## melt-quenched amorphous Te₅₂Mg₂₃Se₂₅
ML-r2SCAN+rVV10 results
remark: a learned potential made the glass
density (d): 4.93 g cm⁻³